| Crystal | Space group | Method | Remark | Result |
|---|---|---|---|---|
| rhombohedral InBi$_3$O$_6$ | No. 148 | ML-r2SCAN | without LO-TO splitting | top zone-centre optical mode 604 1/cm |
| Ni(001) coating on Sr$_2$TiO$_4$(001) (K2NiF4 type) | - | ML-r2SCAN+rVV10 | this method failed a lab check | ideal work of separation (W$_{sep}$) 1.32 J/m2 |